Formula  Space group  Theory  Highest polar longitudinal frequency [cm-1]
RbHTeO₄  P2₁/c, #14  ML-DFT (r2SCAN)  3111
Ag2ZnSiO4  I-4  ML-DFT (r2SCAN)  936
ZrTiAg6F14  Aem2  ML-DFT (r2SCAN)  622
GaFeRuIO₇  Fd-3m, #227  ML-PBEsol+U  693
Rb₃(CO₃)F  R-3c, #167  ML-DFT (r2SCAN)  1440
MgZnSe₂  P-62m, #189  ML-r2SCAN+rVV10 and r2SCAN  334
MgInAlS₄  I-4, #82  ML-DFT (r2SCAN)  481
SrCoP₂O₇  P6₁, #169  ML-r2SCAN+U and HSE06  1209
Ag₂YAlS₄  Pmn2₁, #31  ML-DFT (r2SCAN)  479
GaRhF₆  R-3, #148  ML-DFT (r2SCAN)  655
NdO(NO3)  Pcca  ML-r2SCAN and r2SCAN+rVV10  1686
Ba₃Ge₂P₄  P2₁/c, #14  ML-DFT (r2SCAN)  367
Rb₂CdI₂Cl₂  I4/mmm, #139  ML-r2SCAN+rVV10 and r2SCAN  253
Bi₂OS₂  P-1, #2  ML-r2SCAN and r2SCAN+rVV10  585
Li2GeTe3  Cmc21  ML-r2SCAN and r2SCAN+rVV10  354
Rh(OH)₂F  P2₁/m, #11  ML-r2SCAN and r2SCAN+rVV10  3279
MgZnCd₂Te₂Se₂  P-1, #2  ML-r2SCAN and r2SCAN+rVV10  301
NiMnO₂  P1, #1  ML-r2SCAN+U and HSE06  615
MnPS  P2₁3, #198  ML-DFT (r2SCAN)  423
BeIn2S4  Cm  ML-r2SCAN+rVV10 and r2SCAN  611
Ba₁₁Pb₆N₂Cl₂O₂₇  Imma, #74  ML-DFT (r2SCAN)  1196
CsBiTeSe  P6₃mc, #186  ML-r2SCAN and r2SCAN+rVV10  168
La2Sb5ClO10  Pnma  ML-DFT (r2SCAN)  731
CaLu2Se4  Cmcm  ML-DFT (r2SCAN)  248
TbGeO₃Cl  C2/m, #12  ML-r2SCAN and HSE06  874
Pu₂IrO₆  P2₁/c, #14  ML-PBEsol+U  659
Mn₅NbSbPO₁₄  Pc, #7  ML-r2SCAN+U and HSE06  1007
tetragonal TbPO₄  -  ML-DFT (r2SCAN)  1178
RbYI₄  C2/c, #15  ML-r2SCAN and r2SCAN+rVV10  193
Sr₂AcAlO₅  I4/mcm, #140  ML-r2SCAN+U and HSE06  822
SrAl₂(P₂O₇)₂  P-1, #2  ML-DFT (r2SCAN)  1285
BePtF₆  P-1, #2  ML-r2SCAN and HSE06  886